Estimates, from a fitted model

For each compound: ML-estimated band gap [electron volts]; ML-estimated Debye temperature θ_D [K]; ML-estimated melting point [K]; ML-estimated shear modulus [GPa]
Tl4Pb7As6O24: 3.3 211 1031 19.4
NaAl0.99In0.01Se2: 3.6 219 1106 13.0
Cs2SnBr5.74Cl0.26: 3.0 115 829 5.9
Cd4 In5 Rb1 S12: 2.3 217 1222 18.8
Sn0.44Ge0.56Bi2Se4: 0.44 177 904 21.2
(NH4)2S2O7: 6.9 322 433 9.5
Lu1.85Fe0.15Ba2Se2O3: 2.2 236 1976 36.1
Bi1 H1 K2 S6 Zn3: 2.2 232 1033 16.4